Estimated by a model fitted to DFT

ML-estimated r2SCAN+rVV10 gives the In(001)/Nb<sub>5</sub>B<sub>6</sub>(010) interface a work of separation of 3.4 J/m². ML-estimated r2SCAN+rVV10 predicts that the CuSe<sub>2</sub>(010)/SrAl<sub>4</sub>O<sub>7</sub>(110) interface (remark: this method failed a lab check: work of separation) has a work of separation of 0.7 J/m². ML-estimated r2SCAN+rVV10 gives the YRh<sub>2</sub>(100)/V<sub>2</sub>AlC(0001) interface a work of separation of 4.1 J/m². ML-estimated r2SCAN+rVV10 gives the CaAg(111)/NiAs(10-10) interface a work of separation of 1.9 J/m². ML-estimated r2SCAN+rVV10 gives Ga<sub>2</sub>O<sub>3</sub>(0001) (corundum structure) covered by La(111) (remark: this method failed a lab check: a work of adhesion's change between two substrates) a work of separation of 2.5 J/m². ML-estimated r2SCAN+rVV10 predicts that C2/c SrAl4O7(100) on R-3 La4Ti3O12(01-12) has a work of separation of 1.5 J/m². ML-estimated r2SCAN+rVV10 gives Fm-3m Li2Se(110) on R-3m Bi2Se3(0001) a work of separation of 0.2 J/m². ML-estimated r2SCAN+rVV10 predicts that R-3m B13C2(01-12) on I4/mmm RbAgO(101) (remark: this method failed a lab check: work of separation) has a work of separation of 1.4 J/m². ML-estimated r2SCAN+rVV10 predicts that the MoP(10-11)/ZnGeN<sub>2</sub>(100) interface (remark: this method failed a lab check: work of separation) has a work of separation of 2.6 J/m². ML-estimated r2SCAN+rVV10 predicts that BeAl<sub>2</sub>O<sub>4</sub>(101) (olivine structure) covered by Pd(111) (remark: this method failed a lab check: a work of adhesion's change between two substrates) has a work of separation of 1.4 J/m². ML-estimated r2SCAN+rVV10 gives P-6m2 NbN(10-10) on I4/mmm Y2BiO2(001) a work of separation of 2.9 J/m². ML-estimated r2SCAN+rVV10 gives the Mo(111)/TlInS<sub>2</sub>(0001) interface (remark: this method failed a lab check: work of separation) a work of separation of 1.3 J/m².